Properties predicted by machine learning for real and hypothetical materials (not calculations).

formula, theory, remark, result
GaAs0.6875P0.3125/In0.375Al0.625As on GaAs(001), ML-HSE06+SOC, this method failed a lab check, electron barrier from GaAs₀.₆₈₇₅P₀.₃₁₂₅ into In₀.₃₇₅Al₀.₆₂₅As 0.05 eV
junction between AlₓGa₁₋ₓSb (x = 0.9375) and AlₓGa₁₋ₓSb (x = 0.125) grown on GaSb(001), ML-HSE06+SOC, this method failed a lab check, electron barrier from Al₀.₉₃₇₅Ga₀.₀₆₂₅Sb into Al₀.₁₂₅Ga₀.₈₇₅Sb -0.35 eV
junction between AlAs₁₋ₓPₓ (x = 0.1875) and In₀.₅Al₀.₄₃₇₅Ga₀.₀₆₂₅As grown on In₀.₁₂₅Ga₀.₈₇₅As(001), ML-HSE06+SOC, this method failed a lab check, electron barrier from AlAs₀.₈₁₂₅P₀.₁₈₇₅ into In₀.₅Al₀.₄₃₇₅Ga₀.₀₆₂₅As -0.01 eV
junction between Al₀.₂₅Ga₀.₇₅As₀.₄₃₇₅Sb₀.₅₆₂₅ and In₀.₅₆₂₅Al₀.₂₅Ga₀.₁₈₇₅As₀.₈₁₂₅P₀.₁₈₇₅ grown on GaAs(001), ML-HSE06+SOC, this method failed a lab check, electron barrier from Al₀.₂₅Ga₀.₇₅As₀.₄₃₇₅Sb₀.₅₆₂₅ into In₀.₅₆₂₅Al₀.₂₅Ga₀.₁₈₇₅As₀.₈₁₂₅P₀.₁₈₇₅ -0.39 eV